A fitted model's guesses for materials that may not exist

| Formula | Space group | Case | Theory | Remark | Result |
|---|---|---|---|---|---|
| orthorhombic La3RhPd2 (100) surface | Cmmm | - | ML-RPBE | - | adsorption energy of CO by RPBE -1.48 eV |
| orthorhombic Ba3Sr9InSb6N3 | Ibam | - | ML-r2SCAN | - | hole mass 0.47 m_e |
| Nb5Te4 on AlP(001) | - | - | ML-r2SCAN with HSE06 band edges | this method failed a lab check | electron barrier 0.68 eV |
| orthorhombic SnSe2 (120) surface | Fdd2 | - | ML-r2SCAN | - | surface energy 0.24 J/m² |
| orthorhombic Zn2Ru5Si4 | Pbam | - | ML-PBEsol | - | resistivity at 300 K 33.2 μΩ cm |
| R3m RbIO3(11-20) on P-4m2 HgCdTe2(001) [zincblende (100)] | - | - | ML-r2SCAN+rVV10 with HSE06 band edges | - | valence offset (film less substrate) -2.06 eV |
| NaTaO3/LaAl0.25Ga0.75O3 heterostructure, (001) orientation, at the in-plane lattice constant of SrTiO3 | - | - | an ML model of a dielectric-dependent hybrid+SOC | this method failed a lab check | electron barrier from the first layer into the second 1.64 eV |
| PtZr3 | Cmce | neutral Zr vacancy, Zr-rich | ML-r2SCAN | - | formation energy 2.58 eV |
| C16H16N2O5S | P21 | - | ML-r2SCAN+rVV10 | without LO-TO splitting | highest zone-center phonon frequency 3313 cm⁻¹ |
| a-La0.51B0.39Ge0.1O1.55 | - | - | ML-r2SCAN+rVV10 | a learned potential made the glass | Young's modulus 73 GPa |
| LaScIr2Al | I-4m2 | - | ML-r2SCAN | - | plasma frequency 3.65 eV |
| BiZn5Ga7 | Imm2 | - | ML-r2SCAN | - | formation energy 0.11 eV per atom |